Task: estimate the ML-RPBE result for a (001)-oriented surface of O6 Pb2 Ru1 (Pmma, orthorhombic).
Answer: adsorption energy of H by RPBE -1.6 eV

Q: What does ML-r2SCAN+rVV10 with HSE06 band edges give for a BiOCl(001) (P4/nmm)/SrTiO3(100) (Pm-3m) stack?
A: The valence offset (film less substrate) is -1.9 eV.